# ML estimates

[ML-r2SCAN+D3] amorphous Ge12Si9Te46Se33 (remark: a learned potential made the glass): formation energy = -0.1 eV per atom
[ML-r2SCAN+D3] glassy Ge0.32Si0.12Te0.32Se0.24 (remark: a learned potential made the glass): formation energy = -0.1 eV per atom
[ML-r2SCAN meta-GGA] glassy Si0.44Sc0.37La0.19O1.72 (remark: a learned potential made the glass): formation energy = -3.4 eV per atom
[ML-r2SCAN+D3] glassy As0.28Se0.72 (remark: a learned potential made the glass): formation energy = 0.0 eV per atom
[ML-r2SCAN meta-GGA] amorphous Ta68Si32 oxynitride with 11% N (remark: a learned potential made the glass): formation energy = -2.7 eV per atom
[ML-r2SCAN meta-GGA] amorphous Si59Ta34Y7 oxide (remark: a learned potential made the glass): formation energy = -3.0 eV per atom
[ML-r2SCAN+D3] glassy Si0.24Se0.76 (remark: a learned potential made the glass): formation energy = -0.3 eV per atom
[ML-r2SCAN+D3] amorphous Ge26Ga18Se41Te15 (remark: a learned potential made the glass): formation energy = -0.3 eV per atom
[ML-r2SCAN meta-GGA] amorphous As85Mg15 oxide (remark: a learned potential made the glass): formation energy = -2.0 eV per atom
[ML-r2SCAN meta-GGA] glassy Ti0.84Si0.16O2 (remark: a learned potential made the glass): formation energy = -2.8 eV per atom
[ML-r2SCAN meta-GGA] glassy SiYTiOxNy (Si:Y:Ti = 50:43:7, O:N = 90:10) (remark: a learned potential made the glass): formation energy = -3.1 eV per atom
[ML-r2SCAN meta-GGA] glassy Al0.42Si0.31Y0.27O1.655 (remark: a learned potential made the glass): formation energy = -3.3 eV per atom
[ML-r2SCAN meta-GGA] glassy Si0.79Ta0.21O2.105 (remark: a learned potential made the glass): formation energy = -2.9 eV per atom
[ML-r2SCAN+D3] amorphous As35Se51S14 (remark: a learned potential made the glass): formation energy = 0.0 eV per atom
[ML-r2SCAN meta-GGA] amorphous Si51Y49 oxynitride with 28% N (remark: a learned potential made the glass): formation energy = -2.8 eV per atom
[ML-r2SCAN meta-GGA] glassy Si0.75Mg0.13La0.12O1.81 (remark: a learned potential made the glass): formation energy = -3.0 eV per atom
[ML-r2SCAN meta-GGA] glassy SiTaOxNy (Si:Ta = 61:39, O:N = 76:24) (remark: a learned potential made the glass): formation energy = -2.4 eV per atom
[ML-r2SCAN meta-GGA] glassy Ge0.9Ta0.1O2.05 (remark: a learned potential made the glass): formation energy = -2.2 eV per atom
[ML-r2SCAN+D3] amorphous Bi44Se44Te12 (remark: a learned potential made the glass): formation energy = -0.4 eV per atom
[ML-r2SCAN+D3] amorphous Ge26Se74 (remark: a learned potential made the glass): formation energy = -0.1 eV per atom
[ML-r2SCAN+D3] glassy Ge0.3Si0.12Te0.22Se0.36 (remark: a learned potential made the glass): formation energy = -0.1 eV per atom
[ML-r2SCAN meta-GGA] glassy GeTiYOxNy (Ge:Ti:Y = 90:5:5, O:N = 90:10) (remark: a learned potential made the glass): formation energy = -2.0 eV per atom
[ML-r2SCAN+D3] amorphous Ge27Te23Si22Se28 (remark: a learned potential made the glass): formation energy = -0.1 eV per atom
[ML-r2SCAN meta-GGA] amorphous Si56La32Ti12 oxide (remark: a learned potential made the glass): formation energy = -3.2 eV per atom
[ML-r2SCAN meta-GGA] glassy Al0.34Y0.25La0.25Si0.16O1.58 (remark: a learned potential made the glass): formation energy = -3.4 eV per atom
[ML-r2SCAN+D3] glassy As0.15Se0.85 (remark: a learned potential made the glass): formation energy = 0.1 eV per atom
[ML-r2SCAN+D3] glassy Ga0.06As0.15Te0.09Se0.7 (remark: a learned potential made the glass): formation energy = 0.0 eV per atom
[ML-r2SCAN+D3] glassy Ga0.08Si0.06As0.41Te0.08Se0.37 (remark: a learned potential made the glass): formation energy = -0.1 eV per atom
[ML-r2SCAN+D3] glassy Si0.1Sb0.09S0.81 (remark: a learned potential made the glass): formation energy = -0.2 eV per atom
[ML-r2SCAN meta-GGA] melt-quenched amorphous 72.6SiO2·19.1Sc2O3·8.3La2O3 (remark: a learned potential made the glass): formation energy = -3.3 eV per atom
[ML-r2SCAN+D3] glassy Ga0.17Ge0.22Se0.61 (remark: a learned potential made the glass): formation energy = -0.4 eV per atom
[ML-r2SCAN meta-GGA] amorphous Si30Sc29Ta27Al14 oxynitride with 23% N (remark: a learned potential made the glass): formation energy = -2.7 eV per atom